Estimates, from a fitted model

ML-estimated formation energy [eV atom⁻¹]:
MnC3 | 0.27
BaB8Ru3Rh2 | -0.40
Cs4RbSb3S2Se5 | -0.94
Ca2S5 | -1.43
K6Rb2Sb2Te7 | -0.94
KAgS | -0.79
Ho3BTeO9 | -3.03
BBrO | -1.68
ScAsSe2S | -1.06
GdCo0.95Fe0.05O2.968 | -2.60
CaSO3 | -2.40
CoH6SO7 | -1.24
As2Ba2O7 (space group P-1, #2) | -2.38
MgAs2 | -0.41
LiP3O8 | -2.44
LiSO3 | -1.87
Hf3MnIrO10 | -2.82
Hf5Si3 | -0.85
Co2.33Al0.67O4 | -1.82
MnCu2Ge | -0.07
GaRhEu | -0.75
Fe0.99Mn0.01S1.33 | -0.56
CoCu8 | 0.05
SnW3 | 0.18
LaTiAl11 | -0.29
CuH6CrO7 | -1.13
P4Si3 | -0.23
Y7ZrRh5 | -0.73
CuBi3 (space group Im-3, #204) | 0.05
Mg4Ru3O10 | -2.04
NiGa4 | -0.25
LuSc5S9 | -2.19